Machine-learned estimates follow: all values approximate what the named method would give, and none is a calculation or measurement. Some random noise has been added.

The ML-estimated r2SCAN data give the dopant segregation energy for substitutional Se placed at the TaGe2-on-Si(001) interface (remark: an idealized interface) as -2.04 eV.
Going by ML-estimated r2SCAN, the solute segregation energy (energy with the dopant at its preferred interface site less that with it in the semiconductor) for Cr at an interstitial site at the plane of contact between SrSi and SiGe(110) (remark: an idealized interface) should be -1.03 eV.
At the ML-estimated r2SCAN level, the minimum segregation energy (interface minus semiconductor interior, at the most favourable site) for a substitutional Zn atom at the interface that Si(001) forms with Nb3Sn (remark: an idealized interface) is -2.2 eV.
According to ML-estimated r2SCAN, the interface segregation energy for a single Sc interstitial at the interface between Zr2Si and Si(111) (remark: an idealized interface) equals -1.6 eV.
In the case of the TaRu (relaxed from COD 1523017)/SiGe(001) interface with the Pt_i defect (remark: an idealized interface), the dopant segregation energy (best interface site relative to the semiconductor interior, negative if the interface is preferred) from ML-estimated r2SCAN is about -2.41 eV.
For the interfacial segregation energy for an interstitial Al atom placed at the Ir2Si-on-Si(111) interface (remark: an idealized interface), the ML-estimated r2SCAN value is -4.25 eV.
Within the ML-estimated r2SCAN approximation, the dopant segregation energy (best interface site relative to the semiconductor interior, negative if the interface is preferred) for an interstitial Sc atom at the interface of SiGe(001) with an overlayer of Pt2Si (remark: an idealized interface) takes the value -2.01 eV.
The best-site segregation energy (interface minus semiconductor interior) for a substitutional Te atom at the PtSn2 (relaxed from COD 1539835)/Si(001) interface (remark: an idealized interface), according to ML-estimated r2SCAN, is -1.8 eV.
ML-estimated r2SCAN | one Pd atom in an interstitial position at the buried interface of Nb3Pt-covered Si(110) (remark: an idealized interface) | segregation energy per dopant atom | -1.6 eV
Within ML-estimated r2SCAN, the interface segregation energy for Sb on a host lattice site at the interface of Pt2Si on SiGe(001) (remark: an idealized interface) comes to 0.05 eV.
What does ML-estimated r2SCAN give for the bulk-to-interface segregation energy of Ta at an interstitial site at the boundary between Si(111) and a film of Hf5Si3 (Mn5Si3 type) (remark: an idealized interface)? about -3.05 eV.
The table lists the ML-estimated r2SCAN segregation energy per dopant atom for La on SiGe(001) with an interstitial Co atom at the interface (remark: an idealized interface) as -2.2 eV.
According to ML-estimated r2SCAN, the bulk-to-interface segregation energy for one Nb atom in an interstitial position at an interface site in the ScSi (CrB type)/Si(111) stack (remark: an idealized interface) equals -1.5 eV.
The predicted interface segregation energy for a substitutional Sn atom placed at the HfSi-on-SiGe(001) interface (remark: an idealized interface), using ML-estimated r2SCAN, is -0.2 eV.
For an interstitial S atom at an interface site in the amorphous Sc0.9Al0.1O1.5/Si(001) stack (remark: an idealized interface; a learned potential made the glass), ML-estimated r2SCAN gives the segregation energy as -2.05 eV.
System: the Na_i defect at the buried interface of V3Si-covered SiGe(001) (remark: an idealized interface); functional: ML-estimated r2SCAN; bulk-to-interface segregation energy: -1.0 eV.
Entry for the CaSi/Ge(001) interface with N occupying one Ge site (remark: an idealized interface): ML-estimated r2SCAN interfacial segregation energy = -3.5 eV.
ML-estimated r2SCAN best-site segregation energy for the Ga-on-Si substitution at an interface site in the VIr3 (relaxed from COD 1538096)/Si(111) stack (remark: an idealized interface): -0.9 eV.
